compound	symmetry	functional	remark	result
MgZn2O3	P61, No. 169	ML-HSE	-	predicted bandgap energy 3.40 eV
Pm-3m NdCd(100) on I4122 CdAs2(100)	-	ML-r²SCAN+rVV10 with HSE06 band edges	this method failed a lab check; 4f levels left out	electron barrier height 0.00 eV